CuZnAl [Ama2]
functional: ML-r²SCAN
ε″(633 nm): 35

Sc3Al3GaCo4Ir [P-3m1]
functional: ML-r²SCAN
ε″(633 nm): 20

Ni15Pb4 [I-43d]
functional: ML-r²SCAN
ε″(633 nm): 20

Al3Sn [P6_3/mmc]
functional: ML-r²SCAN
ε″(633 nm): 24

Fe2P4PdPt6Rh3 [P4]
functional: ML-r²SCAN
ε″(633 nm): 25

Ta4Zn3 [P6/mmm]
functional: ML-r²SCAN
ε″(633 nm): 25

SrAu11Ru [C2/m]
functional: ML-r²SCAN
ε″(633 nm): 19

Hf5Ti3 [P6_3/mcm]
functional: ML-r²SCAN
ε″(633 nm): 29

NbGeMo [Imma]
functional: ML-r²SCAN
ε″(633 nm): 27

In3AlC2 [P6_3/mmc]
functional: ML-r²SCAN
ε″(633 nm): 17

Zr9AlIn2Ga3 [P4mm]
functional: ML-r²SCAN
ε″(633 nm): 20

BaScGaAg2 [I4/mmm]
functional: ML-r²SCAN
ε″(633 nm): 15

BaAuSe2 [P4mm]
functional: ML-r2SCAN+rVV10
ε″(633 nm): 5

Pt9Ag17Ge [R3m]
functional: ML-r²SCAN
ε″(633 nm): 16

SrSc5Co2 [P6_3/mmc]
functional: ML-r²SCAN
ε″(633 nm): 18

SrCa2O2 [I4/mmm]
functional: ML-r²SCAN
ε″(633 nm): 2

Pd6Cu5Sn [Cmmm]
functional: ML-r²SCAN
ε″(633 nm): 18

SrIrGe [P4/nmm]
functional: ML-r²SCAN
ε″(633 nm): 14

Sr2Ca4In9Pt6 [P1]
functional: ML-r²SCAN
ε″(633 nm): 16

LaCu4Ga [Cmmm]
functional: ML-r²SCAN
ε″(633 nm): 10

Sr6Rh2Pt [P-31m]
functional: ML-r²SCAN
ε″(633 nm): 11

Ti3CN2 [P-3m1]
functional: ML-r²SCAN
ε″(633 nm): 4

Zr3PdAl3Ge2 [P-62m]
functional: ML-r²SCAN
ε″(633 nm): 23

LaY2MgN [P4/nmm]
functional: ML-r²SCAN
ε″(633 nm): 15